Formula, Space group, Case, Method, Remark, Result
TaTi2C, Cmcm, -, ML-r2SCAN, -, ρ(300 K) 29.0 uOhm cm
GdSBr bilayer, -, -, ML-r²SCAN+rVV10, this method failed a lab check, work of adhesion (Wad) 0.229 J/m^2
"cubic TiN(100)/monoclinic Al2Ge2O7(110), lattice match 2", -, -, ML-r²SCAN+rVV10, this method failed a lab check, ideal work of separation (W_sep) 1.16 J/m^2
barium calcium hydride (Ba2CaH6), No. 164, (0001) surface, ML-r2SCAN, -, ionization energy 3.85 eV